Machine-learning estimates, not calculations

Calculations on a cubic LaAlO₃(100)/hexagonal MgTe(112̄0) stack with surrogate r2SCAN+rVV10 yield a work of separation of 0.95 J/m².